crystal & space group & method & bulk modulus B$_{0}$ [GPa] \\
\hline
CsSe3S3 & C2/c & ML-r2SCAN+rVV10 & 12.8 \\